Calculated results with some random noise added

An empty O lattice site and the H interstitial on neighbouring sites in baddeleyite-type HfO2 was studied in approximate HSE06, where its CBM-referenced depth of ε(-1/-2) equals 0.11 eV.